Predictions of a model fitted to DFT for possibly hypothetical materials:

[ML-r2SCAN] film of tungsten disilicide on 6H-SiC(000-1): interface energy = 2.47 J/m²
[ML-r2SCAN] film of TiCu2Al on aluminum antimonide (001): interface energy = 1.06 J/m²
[ML-r2SCAN] film of palladium monogermanide on boron arsenide (110): interface energy = 1.33 J/m²
[ML-r2SCAN] film of rhodium germanide on cadmium selenide (000-1): interface energy = 1.08 J/m²
[ML-r2SCAN] film of V3Pt on indium arsenide (110): interface energy = 1.06 J/m²
[ML-r2SCAN] film of scandium dodecaboride on germanium(001): interface energy = 1.52 J/m²
[ML-r2SCAN] HfNi2Si2 on Si(110): interface energy = 1.26 J/m²
[ML-r2SCAN] film of Ni2In on zinc oxide (0001): interface energy = 0.68 J/m²
[ML-r2SCAN] film of RhSn on cadmium sulfide (000-1): interface energy = 0.89 J/m²
[ML-r2SCAN] PdGa on BP(110): interface energy = 1.84 J/m²
[ML-r2SCAN] film of Ni2In on gallium antimonide (110): interface energy = 0.21 J/m²
[ML-r2SCAN] IrGa on SiGe(110): interface energy = 0.21 J/m²
[ML-r2SCAN] film of Mn3GaC on silicon(001): interface energy = 2.23 J/m²
[ML-r2SCAN] film of TiIr on Cd2SeTe(110): interface energy = 0.68 J/m²
[ML-r2SCAN] FeAl on AlGaAs2(001): interface energy = 1.07 J/m²
[ML-r2SCAN] film of Nb6C5 on 4H-SiC(0001): interface energy = 1.58 J/m²
[ML-r2SCAN] film of palladium monogermanide on zinc telluride (110): interface energy = 0.90 J/m²
[ML-r2SCAN] NiB on InGaAs2(001): interface energy = 0.99 J/m²
[ML-r2SCAN] film of cobalt aluminide on diamond(111): interface energy = 3.51 J/m²
[ML-r2SCAN] HfPt3 on O-terminated diamond(110): interface energy = 1.04 J/m²
[ML-r2SCAN] film of scandium monosilicide on zinc selenide (110): interface energy = -0.88 J/m²
[ML-r2SCAN] film of Zr2Ga on SiGe(001): interface energy = -0.23 J/m²
[ML-r2SCAN] film of Nb2Se on silicon(001), with interfacial La: interface energy = 0.32 J/m²
[ML-r2SCAN] film of platinum digermanide on aluminum nitride (000-1): interface energy = 1.77 J/m²